Values estimated by a neural network for materials that may not exist.

crystal, symmetry, method, remark, result
InCr3TiSe8, P-1, ML-r2SCAN and PBEsol+U, -, birefringence Δn 0.513
Y6Si2La, "Immm, #71", ML-r2SCAN meta-GGA, -, DOS at EF 0.69 per eV per atom
Ni5Zr, "Cmmm, #65", ML-r2SCAN meta-GGA, -, "ε″ (interband, 0.75 eV) 53"
hafnium molybdate (HfMo2O8), "P2/c, #13", ML-r2SCAN meta-GGA, -, binding energy of the electron polaron 222 meV
CdLi4O3, "Imm2, #44", ML-r2SCAN meta-GGA, -, energy offset of the second conduction band from the first 3.46 eV
Y6CS2N3, "C2/m, #12", ML-r2SCAN meta-GGA, -, root mean square (RMS) electron velocity on the Fermi surface 7.25 ×10⁵ m/s
amorphous Y67Cu33 oxide, -, ML-r2SCAN+rVV10, a learned potential made the glass, average number of nearest neighbors per cation 5.64
Y3Pt2Au3, P-62m, ML-r2SCAN meta-GGA, -, bandwidth of hyperbolic dispersion 0.000 eV